| crystal | symmetry | case | functional | remark | result |
|---|---|---|---|---|---|
| tetragonal ZrSiSe (001)/hexagonal BeO (101̄0) interface | - | - | ML-r²SCAN+rVV10 | this method failed a lab check | work of separation 0.36 J/m² |
| cubic Be₄CuO₇ | F4̄3m, #216 | - | ML-HSE06 | - | predicted band gap 0.16 eV |
| RhGa contact to InAlAs₂ (001) | - | - | ML-r²SCAN with HSE06 band edges | this method failed a lab check | electron barrier 0.61 eV |
| Sr3Si on amorphous HfSiO4 | - | - | ML-r2SCAN | a learned potential made the glass | unrelaxed work of separation 2.57 J/m² |
| double-layer TlTe | - | - | ML-r²SCAN+rVV10 | this method failed a lab check | work of separation 0.361 J/m² |
| LaIr2Ga3 | P6/mmm | - | ML-r2SCAN | - | shear modulus 57 GPa |
| amorphous SiO₂/HfO₂ with a mixed-oxide dipole layer (50% Ba, 50% Tl, 10.9×10¹⁴ cations/cm²) | - | - | ML-r2SCAN | a learned potential made the glass; this method failed a lab check; the HfO2 is largely crystalline | threshold shift -1.284 V |
| a-MgO₀.₇₃N₀.₁₈/ML WSe₂ interface | - | - | ML-r²SCAN with hybrid band edges | a learned potential made the glass; this method failed a lab check | electron barrier 1.68 eV |
| cubic LiInSn | F4̄3m, #216 | (311) slab | ML-r2SCAN | - | work function 3.90 eV |
| tetragonal AgInGeS₄ | I4̄, #82 | - | ML-r²SCAN+rVV10 | - | mean lattice thermal conductivity with one isotope of each element at 300 K by the Boltzmann equation in r2SCAN 2.03 W/(m K) |
| amorphous Ti–Si–O–N (33.7 at.% Ti, 4.2 at.% Si, 34.8 at.% O and 27.3 at.% N) | - | - | ML-r²SCAN+rVV10 | a learned potential made the glass | formation energy -2.41 eV/atom |
| orthorhombic V₁₄PtCN₄ | Imm2, #44 | - | ML-r2SCAN | - | shear modulus 128 GPa |